ML estimates for known or invented materials:

compound	space group	system	functional	remark	result
Tl$_3$WO$_3$F$_3$	R3	-	ML-r2SCAN	-	estimated bandgap 3.70 eV
RbPTeO$_5$	P$\bar{1}$	-	ML-r2SCAN	-	estimated bandgap 4.43 eV
CdCo$_4$Si$_2$O$_8$(O$_2$)	C222$_1$	-	ML-TASK	-	estimated bandgap 0.53 eV
single-layer α-In$_2$Se$_3$ (tetrahedral In down)/Pb(100)	-	-	ML-r2SCAN+rVV10 with HSE06 band edges	this method failed a lab check	electron Schottky barrier 0.16 eV
NiCo$_6$TiO$_{12}$	R3	-	ML-r2SCAN	-	modulus of rigidity (G) 117 GPa
La2Zn3Pd4	P21/c	-	ML-r2SCAN	-	estimated bandgap 0.00 eV
amorphous Si58B27Al15 oxide	-	-	ML-r2SCAN	a learned potential made the glass	ε(0) 4.01
Y$_2$Ti$_3$Si$_4$(120) surface	Pnma	-	ML-r2SCAN	-	work function 3.64 eV
Be5Au on AlGaSb2(001)	-	-	ML-r2SCAN	-	interface energy 0.91 J m-2
Nb$_3$Au(111) on SrAgP(10$\bar{1}$0)	-	-	ML-r2SCAN+rVV10 with HSE06 band edges	this method failed a lab check	electron Schottky barrier 0.86 eV
LaSbO4	P21/c	-	ML-r2SCAN+rVV10	-	effective hole mass 4.0 m₀
BaCoSn$_3$O$_8$	P6$_3$mc	-	ML-HSE06	-	estimated bandgap 2.66 eV
K$_2$AgTaTe$_4$(001) surface	Fddd	-	ML-r2SCAN+rVV10	-	valence band maximum below the vacuum level 4.77 eV
GeBiAsS	Pmm2	-	ML-HSE06	-	estimated bandgap 0.00 eV
Ba$_3$La$_2$EuPd$_3$O$_{10}$	P$\bar{1}$	-	ML-r2SCAN+rVV10	-	estimated bandgap 0.00 eV
ordered FrZr$_{0.5}$Ti$_{0.5}$CuS$_3$	P2$_1$/c	V$_{\mathrm{Ti}}$[0], Ti-rich	ML-r2SCAN	-	defect formation enthalpy ΔH$_f$ 6.10 eV
amorphous Ru$_{50}$La$_{14}$Si$_{19}$P$_{17}$ alloy	-	-	ML-r2SCAN	a learned potential made the glass; the modulus is about 15% above a fully relaxed glass's	elastic modulus 125 GPa
BiRuO4	Fdd2	(100) surface	ML-RPBE	-	energy of chlorine adsorption with the revised Perdew–Burke–Ernzerhof (RPBE) functional 0.19 eV
C$_{14}$H$_{12}$BrF$_3$O$_2$	P2$_1$	-	ML-r2SCAN+rVV10	-	effective hole mass 10.7 m₀
ZnO(0001) covered by HfMo$_2$	-	-	ML-r2SCAN with HSE06 band edges	this method failed a lab check	electron Schottky barrier -0.28 eV
TaO$_2$(100) on CaMg$_2$As$_2$(0001), lattice match 3	-	-	ML-r2SCAN+rVV10 with HSE06 band edges	this method failed a lab check	electron Schottky barrier 1.32 eV
Ru(Ca) alloy at 700 K	-	-	ML-r2SCAN	-	free energy of grain boundary segregation -1.14 eV
PaRu$_3$C	Pm$\bar{3}$m	-	ML-r2SCAN	-	bulk elastic modulus 267 GPa
C$_{10}$H$_{10}$Cl$_2$N$_6$O$_2$Zn(10$\bar{1}$) surface	P2$_1$/m	-	ML-r2SCAN+U	-	valence band maximum below the vacuum level 6.41 eV